Estimated by a model fitted to DFT

Calculations on Cu3Au(110) (Pm-3m) on top of ZrSi2(010) (Cmcm) with estimated r²SCAN+rVV10 yield a W_sep of 3.66 J/m2. Calculations on SrAg5(0001) (P6/mmm) on top of KI(110) (Fm-3m) with estimated r²SCAN+rVV10 (remark: this method failed a lab check: work of separation) yield a W_sep of 0.41 J/m2. With estimated r²SCAN+rVV10, we obtain for NiB(111) (Cmcm) on top of PtP2(110) (Pa-3) (remark: this method failed a lab check: work of separation) a W_sep of 2.09 J/m2. Calculations on W(110) (Im-3m) on top of HfZrO4(001) (P21) [ferroelectric hafnia (100)] with estimated r²SCAN+rVV10 (remark: this method failed a lab check: work of separation) yield a W_sep of 2.2 J/m2. With estimated r²SCAN+rVV10, we obtain for Pd3Te2(021) (Cmcm) on top of KHoS2(0001) (R-3m) (remark: this method failed a lab check: work of separation) a W_sep of 0.41 J/m2. With estimated r²SCAN+rVV10, we obtain for CaMg2As2(10-11) (P-3m1) on top of CdS(100) (F-43m) a W_sep of 0.9 J/m2. Calculations on the NiAl(110)/anti-anatase-structured Mo2N(001) interface with estimated r²SCAN+rVV10 (remark: this method has passed no lab check, and failed one on pairs that react) yield a W_sep of 3 J/m2. Calculations on Fm-3m Ir(100) on Pnma BaCl2(100) with estimated r²SCAN+rVV10 (remark: this method failed a lab check: work of separation) yield a W_sep of 0.8 J/m2. With estimated r²SCAN+rVV10, we obtain for ZrW2(110) (Fd-3m) on top of Ti3AlC2(0001) (P63/mmc) a W_sep of 4.3 J/m2. With estimated r²SCAN+rVV10, we obtain for TmTl(110) (Pm-3m) on top of GeTe(11-20) (R3m) (remark: this method failed a lab check: work of separation) a W_sep of 1.41 J/m2. Calculations on Pm-3m TmAu(111) on P42/mnm FeGa3(111) with estimated r²SCAN+rVV10 (remark: this method failed a lab check: work of separation) yield a W_sep of 2.65 J/m2. With estimated r²SCAN+rVV10, we obtain for CoSn(20-21) (P6/mmm) on top of LaNbO4(110) (C2/c) (remark: this method failed a lab check: work of separation) a W_sep of 0.75 J/m2. With estimated r²SCAN+rVV10, we obtain for LaCu2(0001) (P6/mmm) on top of As2Te3(001) (C2/m) (remark: this method failed a lab check: work of separation) a W_sep of 2.19 J/m2. With estimated r²SCAN+rVV10, we obtain for CoSn(0001) (P6/mmm) on top of ZrTe(10-10) (P-6m2) a W_sep of 1.26 J/m2. Calculations on Rh(110) (Fm-3m) on top of K(110) (Im-3m) with estimated r²SCAN+rVV10 yield a W_sep of 1.4 J/m2. With estimated r²SCAN+rVV10, we obtain for MoGe2(100) (Pnma) on top of WSe2(0001) (P63/mmc) (remark: this method failed a lab check: work of separation) a W_sep of 0.37 J/m2. With estimated r²SCAN+rVV10, we obtain for PtSe2(0001) (P-3m1) on top of C(110) (Fd-3m) (remark: this method failed a lab check: work of separation) a W_sep of 0.63 J/m2. With estimated r²SCAN+rVV10, we obtain for TiIr3(100) (Pm-3m) on top of Gd2BiO2(001) (I4/mmm) a W_sep of 4.01 J/m2. With estimated r²SCAN+rVV10, we obtain for Cmc21 WP2(010) on Pm-3m AuZn(100) a W_sep of 1.98 J/m2. Calculations on Cu2S(100) (P43212) on top of LiBr(100) (Fm-3m) with estimated r²SCAN+rVV10 yield a W_sep of 0.33 J/m2. With estimated r²SCAN+rVV10, we obtain for Ru2Si(010) (Pnma) on top of LiNbO2(0001) (P63/mmc) (remark: this method failed a lab check: work of separation) a W_sep of 1.04 J/m2. Calculations on Nb(100) (Im-3m) on top of Ni2Ge(100) (Pnma) with estimated r²SCAN+rVV10 yield a W_sep of 3.83 J/m2. Calculations on Sr(001) on B-ended ScB2(0001) (aluminium diboride structure) with estimated r²SCAN+rVV10 (remark: this method has passed no lab check, and failed one on pairs that react) yield a W_sep of 2.91 J/m2. Calculations on ZnTe(100) (F-43m) on top of Sc2S3(001) (Fddd) with estimated r²SCAN+rVV10 yield a W_sep of 0.53 J/m2.